Machine-learning estimates:

* I-42d SiO2(100) on P42/mnm MgSb2O6(100): ML-r²SCAN+rVV10 with HSE06 band edges VBO (SiO2 relative to MgSb2O6) -0.46 eV
* Pd4In(100) slab (I4/m): ML-DFT (r2SCAN) workfunction 4.57 eV
* HfSe2 monolayer contacted by Pt(100): ML-r²SCAN+rVV10 with HSE06 band edges (remark: this method failed a lab check) φBn 0.49 eV
* Cu2ZnSnS4 (I-4), Sb on Sn's site: ML-hybrid DFT (HSE06) (remark: further charges may be stable) (+1/0) defect level above the top of the valence band 0.66 eV